Calculated results with some random noise added

S_i in charge state 0 in tetragonal SrTiO3 was studied in approximate r2SCAN, where its migration barrier (in all three dimensions) equals 0.87 eV. The N_S-Nb_Mo pair in molybdenite (MoS2) (P63/mmc) was studied in approximate HSE06, where its binding energy associated with N_S(-1) + Nb_Mo(-1) → N_S–Nb_Mo(-2) equals -0.51 eV. Interstitially diffusing Ge [0] in bulk 2H-WSe2 (unpaired electrons: 2) was studied in approximate HSE06 (remark: r2SCAN's barrier changed by -0.14 eV from the smaller supercell to the larger, so it may not be converged in the cell's size; If the spin changes on the way, to 0 unpaired electrons, the barrier in r2SCAN could be as low as 0.63 eV; If the spin changes on the way, to 0 unpaired electrons, the barrier in HSE06 could be as low as 0.56 eV), where its diffusion barrier (within the (0 0 1) plane) equals 0.57 eV. Within approximate HSE06, the Al_Si-Y_Hf pair in HfSiO4 (I41/amd) is found to have a complex binding energy for total charge -2 of -0.56 eV.